Output of a DFT surrogate for real and hypothetical materials (not simulated directly):

We ran ML-r2SCAN with HSE06 band edges on substitutional F on the O site in Li$_{2}$Mg$_{2}$(SO$_{4}$)$_{3}$ (#60) (remark: further charges may be stable) and found that its donor level (0/+) above E$_{v}$ is 3.36 eV. We ran ML-r²SCAN on La2RhGe3 (Fmmm) and found that its unscreened plasma frequency is 1.93 eV.